crystal & space group & functional & remark & result \\
\hline
a-As$_{32}$Ge$_{33}$Se$_{35}$ & - & ML-r²SCAN with HSE06's shift & a learned potential made the glass; this method failed a lab check & estimated optical band gap (Tauc) 0.91 eV \\
tin tantalum oxide (SnTa$_2$O$_7$) & Pnna & ML-r2SCAN & - & ε$_s$ 29.9 \\